{"formula": "RuO2(110) [P4_2/mnm]/MgSe2(100) [Pa-3] contact", "xc": "ML-r²SCAN+rVV10 with HSE06 band edges", "remark": "this method failed a lab check", "Schottky barrier to the conduction band [eV]": 2.04}
{"formula": "Re(0001) [P6_3/mmc]/YScO3(001) [Pnma] contact", "xc": "ML-r²SCAN+rVV10 with HSE06 band edges", "remark": "this method failed a lab check", "Schottky barrier to the conduction band [eV]": 2.61}
{"formula": "RuAl(110) [Pm-3m]/MgGeO3(11-1) [C2/c] contact", "xc": "ML-r²SCAN+rVV10 with HSE06 band edges", "remark": "this method failed a lab check", "Schottky barrier to the conduction band [eV]": 0.88}
{"formula": "Fe(110) [Im-3m]/CaI2(0001) [P-3m1] contact", "xc": "ML-r²SCAN+rVV10 with HSE06 band edges", "remark": "this method failed a lab check", "Schottky barrier to the conduction band [eV]": 1.13}
{"formula": "La2BiO2(101) [I4/mmm]/MgO(100) [Fm-3m] contact", "xc": "ML-r²SCAN+rVV10 with HSE06 band edges", "remark": "this method failed a lab check", "Schottky barrier to the conduction band [eV]": 3.02}
{"formula": "Pm-3m PrMg(111) on Pnma NdRhO3(011)", "xc": "ML-r²SCAN+rVV10 with HSE06 band edges", "remark": "this method failed a lab check; 4f levels left out", "Schottky barrier to the conduction band [eV]": 0.63}
{"formula": "V3B2(110) [P4/mbm]/MgPSe3(0001) [R-3] contact", "xc": "ML-r²SCAN+rVV10 with HSE06 band edges", "remark": "this method failed a lab check", "Schottky barrier to the conduction band [eV]": 1.60}
{"formula": "ZrSi2(010) [Cmcm]/HgCdO2(11-1) [C2/m] contact", "xc": "ML-r²SCAN+rVV10 with HSE06 band edges", "remark": "this method failed a lab check", "Schottky barrier to the conduction band [eV]": -0.09}
{"formula": "LaRh(010) [Cmcm]/Bi2Se3(0001) [R-3m] contact", "xc": "ML-r²SCAN+rVV10 with HSE06 band edges", "remark": "this method failed a lab check", "Schottky barrier to the conduction band [eV]": -0.67}
{"formula": "P-3m1 Ti2O(0001) on F-43m AgI(110)", "xc": "ML-r²SCAN+rVV10 with HSE06 band edges", "remark": "this method failed a lab check", "Schottky barrier to the conduction band [eV]": 0.35}
{"formula": "Pm-3m LaCd(100) on Cmc21 Ca3Ti2O7(100)", "xc": "ML-r²SCAN+rVV10 with HSE06 band edges", "remark": "this method failed a lab check", "Schottky barrier to the conduction band [eV]": 0.18}
{"formula": "Pt2Ge(10-10) [P-62m]/CdSe(110) [F-43m] contact, lattice match 2", "xc": "ML-r²SCAN+rVV10 with HSE06 band edges", "remark": "this method failed a lab check", "Schottky barrier to the conduction band [eV]": 0.11}
{"formula": "Pd(100) [Fm-3m]/ZnGa2O4(110) [Fd-3m] contact", "xc": "ML-r²SCAN+rVV10 with HSE06 band edges", "remark": "this method failed a lab check", "Schottky barrier to the conduction band [eV]": 1.35}
{"formula": "Ni2Si(100) [Pnma]/Bi2TeO6(010) [Cmce] contact", "xc": "ML-r²SCAN+rVV10 with HSE06 band edges", "remark": "this method failed a lab check", "Schottky barrier to the conduction band [eV]": 0.37}
{"formula": "MnAs(10-11) [P6_3/mmc]/Ba4As2O(001) [I4/mmm] contact", "xc": "ML-r²SCAN+rVV10 with HSE06 band edges", "remark": "this method failed a lab check", "Schottky barrier to the conduction band [eV]": 0.27}
{"formula": "NbAu2(10-10) [P6/mmm]/AlN(11-20) [P6_3mc] contact", "xc": "ML-r²SCAN+rVV10 with HSE06 band edges", "remark": "this method failed a lab check", "Schottky barrier to the conduction band [eV]": 2.66}
{"formula": "ScAl3(100) [Pm-3m]/CdS(10-10) [P6_3mc] contact", "xc": "ML-r²SCAN+rVV10 with HSE06 band edges", "remark": "this method failed a lab check", "Schottky barrier to the conduction band [eV]": 0.09}
{"formula": "TaN(10-10) [P-6m2]/TiO2(110) [P2_1/c] contact", "xc": "ML-r²SCAN+rVV10 with HSE06 band edges", "remark": "this method failed a lab check", "Schottky barrier to the conduction band [eV]": 0.88}
{"formula": "Cu3Au(111) [Pm-3m]/BeS(110) [F-43m] contact", "xc": "ML-r²SCAN+rVV10 with HSE06 band edges", "remark": "this method failed a lab check", "Schottky barrier to the conduction band [eV]": 1.64}
{"formula": "P42/mnm RuO2(100) on Fm-3m Li2O(111)", "xc": "ML-r²SCAN+rVV10 with HSE06 band edges", "remark": "this method failed a lab check", "Schottky barrier to the conduction band [eV]": 5.48}
{"formula": "Rh(111) [Fm-3m]/CuSbS2(001) [Pnma] contact", "xc": "ML-r²SCAN+rVV10 with HSE06 band edges", "remark": "this method failed a lab check", "Schottky barrier to the conduction band [eV]": 0.67}
{"formula": "TiGa3(112) [I4/mmm]/HfO2(010) [Pbca] contact", "xc": "ML-r²SCAN+rVV10 with HSE06 band edges", "remark": "this method failed a lab check", "Schottky barrier to the conduction band [eV]": 1.53}
{"formula": "Ir(100) [Fm-3m]/Ca2Sn(001) [Pnma] contact", "xc": "ML-r²SCAN+rVV10 with HSE06 band edges", "remark": "this method failed a lab check", "Schottky barrier to the conduction band [eV]": 0.51}
{"formula": "ZrN(100) [Fm-3m]/NaYS2(10-11) [R-3m] contact", "xc": "ML-r²SCAN+rVV10 with HSE06 band edges", "remark": "this method failed a lab check", "Schottky barrier to the conduction band [eV]": 0.25}
{"formula": "Ru5Si3(110) [Pbam]/Ca2Si(001) [Pnma] contact", "xc": "ML-r²SCAN+rVV10 with HSE06 band edges", "remark": "this method failed a lab check", "Schottky barrier to the conduction band [eV]": 0.57}
{"formula": "Fm-3m Cu(100) on Cmmm CdUO4(010)", "xc": "ML-r²SCAN+rVV10 with HSE06 band edges", "remark": "this method failed a lab check", "Schottky barrier to the conduction band [eV]": 0.75}
{"formula": "In(110) [I4/mmm]/Bi2TeO6(010) [Cmce] contact", "xc": "ML-r²SCAN+rVV10 with HSE06 band edges", "remark": "this method failed a lab check", "Schottky barrier to the conduction band [eV]": 0.29}
{"formula": "Ta2C(0001) [P-3m1]/NiPS3(001) [C2/m] contact", "xc": "ML-r²SCAN+rVV10 with HSE06 band edges", "remark": "this method failed a lab check", "Schottky barrier to the conduction band [eV]": 1.50}
{"formula": "I4/mcm Ta2B(101) on Pm-3m BaSnO3(100)", "xc": "ML-r²SCAN+rVV10 with HSE06 band edges", "remark": "this method failed a lab check", "Schottky barrier to the conduction band [eV]": -0.65}
{"formula": "IrO2(110) [P4_2/mnm]/Si3N4(10-10) [P31c] contact", "xc": "ML-r²SCAN+rVV10 with HSE06 band edges", "remark": "this method failed a lab check", "Schottky barrier to the conduction band [eV]": 4.89}
{"formula": "Au(111) [Fm-3m]/MgS(100) [F-43m] contact, lattice match 2", "xc": "ML-r²SCAN+rVV10 with HSE06 band edges", "remark": "this method failed a lab check", "Schottky barrier to the conduction band [eV]": 2.40}
{"formula": "MoSi2(110) [I4/mmm]/Ta3N5(001) [Cmcm] contact", "xc": "ML-r²SCAN+rVV10 with HSE06 band edges", "remark": "this method failed a lab check", "Schottky barrier to the conduction band [eV]": 0.35}